Predictions of a model fitted to DFT for possibly hypothetical materials:

| formula | method | remark | energy of formation from the elements [eV per atom] |
|---|---|---|---|
| amorphous Sb91Y9 at 2.433 g/cm³ | ML-r2SCAN+rVV10 | a learned potential made the glass | 0.05 |